Output of a DFT surrogate for materials that may not exist (not calculations)

With ML-r²SCAN, we obtain for GaGe2K2Sr2 (Pmmn, no. 59) a D(EF) of 0.328 per eV per atom.